Approximate values: calculated results with some random noise added.

Approximate r2SCAN | the Ge/Si0.25Ge0.75(001) heterojunction with an interfacial Ge or Si atom replaced by Te (0.79×10¹⁴ per cm²) (remark: the alloy is an ordered stand-in) | energy of segregation from the germanium interior to the interface | 0.00 eV
For the energy of segregation per defect of the O-doped Mo Σ3(110) twist GB (interstitial site 1), approximate r2SCAN (Ansatz, on a learned potential's structure, cutoff ev: 650, mesh ang: 32) yields -1.4 eV.
The ideal work of separation (unrelaxed) for monolayer α-In2Se3 (tetrahedral In down) on Sc(0001) (remark: the sheet didn't stay whole), according to approximate r2SCAN+rVV10, is 6.6 J/m^2.
Q: What is the approximate HSE06 complex binding energy (positive if bound) for Fermi level at the valence band maximum for the Sn–Cu complex (Sn_Zn–Cu_Zn) in ZnO (zinc oxide)? A: about -0.25 eV.
Approximate r2SCAN | Hf interstitial migration in θ-alumina (2+ charge state) (remark: r2SCAN's barrier changed by +0.30 eV from the smaller supercell to the larger, so it may not be converged in the cell's size) | E_mig along [0 1 0] | about 2.60 eV
We report the approximate PBE0 trap level Et − Ev (0/+) for the F–Al complex (F_O–Al_Si) in zircon-type hafnium silicate as 1.01 eV.
Our approximate r2SCAN estimate of the partitioning energy (bulk Si minus bulk Si0.75Ge0.25) for Se in place of Ge or Si at the interface of Si on Si0.75Ge0.25(001) (1.66×10¹⁴ per cm²) (remark: the alloy is an ordered stand-in) is about 0.09 eV.
Within approximate r2SCAN, the migration energy for two-dimensional diffusion in the (0 0 1) plane for Be interstitial migration in bulk 2H-tungsten disulfide (2+ charge state) comes to about 0.6 eV.
